| compound | space group | case | theory | result |
|---|---|---|---|---|
| monoclinic K2Dy2BeSe4S | C2, No. 5 | - | ML-DFT (r2SCAN) | sum of IR intensities 2884 km/mol |
| orthorhombic In4GaP5 | Cmcm, No. 63 | H_i | ML-r²SCAN, against HSE06's band edges | depth of the defect's deepest level from the nearer band edge 0.303 eV |
| cubic K3InO3 | I-43m, No. 217 | - | ML-DFT (r2SCAN) | electron Fröhlich coupling constant 2.71 |
| Sc4Ag3Au | P4mm | - | ML-DFT (r2SCAN) | minimum plasma frequency 3.81 eV |